Calculated results with some random noise added

With approximate DFT-HSE06, we obtain for substitutional iron on the gallium site paired with substitutional aluminum on the gallium site in β-gallium(III) oxide (C2/m) a transition level above valence band (0/-1) of 4 eV.

Calculations on C on O's site next to Zr on Hf's site in HfO2 (Pca21) with approximate DFT-HSE06 yield a transition level below conduction band (+1/-2) of 3.4 eV.

With approximate DFT-HSE06, we obtain for hydrogen in an interstitial position paired with substitutional yttrium on the zirconium site in baddeleyite (zirconium dioxide) a transition level above valence band (0/-2) of 4 eV.

Calculations on hydrogen in an interstitial position paired with substitutional lanthanum on the zirconium site in HZO (Pc) (ordered alloy structure) with approximate DFT-HSE06 yield a binding energy (positive if they attract) (La_Zr(-1) + H_i(-1) → La_Zr–H_i(-2)) of 0.43 eV.

With approximate DFT-HSE06, we obtain for oxygen in an interstitial position paired with a substitutional nitrogen atom in diamond cubic silicon a binding energy (positive if they attract) (between neutral defects) of 0.87 eV.

With approximate DFT-HSE06, we obtain for substitutional hafnium on the aluminum site paired with substitutional calcium on the aluminum site in α-aluminum oxide a transition level above valence band (+2/+1) of 0.55 eV.

With approximate DFT-HSE06, we obtain for interstitial N in wurtzite GaN (P63mc) a transition level above valence band (0/-1) of 2.06 eV.

Calculations on substitutional sulfur on the phosphorus site paired with substitutional nitrogen on the phosphorus site in cubic gallium phosphide with approximate DFT-HSE06 (remark: the host may rearrange around N_P–S_P(-1)) yield a binding energy (positive if they attract) (Fermi level at the conduction band's bottom) of 0.61 eV.

With approximate DFT-HSE06, we obtain for C on O's site next to P on Si's site in alpha-quartz SiO2 (P3221) (remark: the host may rearrange around C_O–P_Si(+3); C_O–P_Si(+3) may not be converged) a binding energy (positive if they attract) (C_O(+2) + P_Si(+1) → C_O–P_Si(+3)) of -1.79 eV.

With approximate DFT-HSE06, we obtain for substitutional sulfur on the nitrogen site paired with substitutional oxygen on the nitrogen site in c-boron nitride a binding energy (positive if they attract) (between neutral defects) of 1.78 eV.

Calculations on Ni_i migration in rhombohedral yttrium oxyfluoride (doubly positive, unpaired electrons: 2) with approximate DFT-r2SCAN (remark: In r2SCAN the search met a form with two or more host atoms on other elements' sites, 2.5 eV under the path's top) yield a migration barrier (within the (0 0 1) plane) of 2.83 eV.

With approximate DFT-HSE06, we obtain for Ge on Si's site next to a vacancy of Si in β-Si3N4 (P63/m) (remark: Ge_Si–v_Si(-4) may not be converged; Ge_Si–v_Si can rearrange into a lower defect) a transition level above valence band (-2/-4) of 3.94 eV.

Calculations on substitutional calcium on the aluminum site paired with substitutional beryllium on the aluminum site in w-aluminum nitride with approximate DFT-HSE06 (remark: the host may rearrange around Be_Al–Ca_Al(+1)) yield a transition level above valence band (+1/0) of 0.03 eV.

With approximate DFT-HSE06, we obtain for a vacancy of In next to interstitial H in bixbyite In2O3 (Ia-3) (remark: the host may rearrange around v_In–H_i(+2); the host may rearrange around v_In–H_i(+1)) a transition level above valence band (+2/+1) of 0.76 eV.

Calculations on a germanium vacancy paired with substitutional arsenic on the silicon site in zinc-blende GeSi (ordered alloy structure) with approximate DFT-HSE06 (remark: As_Si–v_Ge(0) can rearrange into a lower defect; v_Ge(-1) can rearrange into a lower defect) yield a binding energy (positive if they attract) (As_Si(+1) + v_Ge(-1) → As_Si–v_Ge(0)) of 1.53 eV.

With approximate DFT-HSE06, we obtain for a substitutional tin atom paired with a substitutional oxygen atom in carbon (Fd-3m) a binding energy (positive if they attract) (O_C(+2) + Sn_C(0) → O_C–Sn_C(+2)) of 2.72 eV.

Calculations on substitutional gallium on the magnesium site paired with substitutional gallium on the magnesium site in magnesium oxide (Fm-3m) with approximate DFT-HSE06 yield a transition level below conduction band (0/-2) of 0.85 eV.

With approximate DFT-HSE06, we obtain for the carbon self-interstitial paired with substitutional phosphorus on the silicon site in 4H-silicon carbide a transition level above valence band (+3/+2) of 0.13 eV.

Calculations on Br_i migration in cuprite copper(I) oxide (singly negative) with approximate DFT-r2SCAN (remark: The lowest form's or the saddle's largest moves, in the smaller cell and then in HSE06, add up to over 0.8 Å, so HSE06's value is less sure) yield a migration barrier (in all three dimensions) of 0.19 eV.

With approximate DFT-HSE06, we obtain for Si on In's site next to Sn on In's site in zinc-blende InP (F-43m) a binding energy (positive if they attract) (Si_In(+1) + Sn_In(+1) → Si_In–Sn_In(+2)) of -0.5 eV.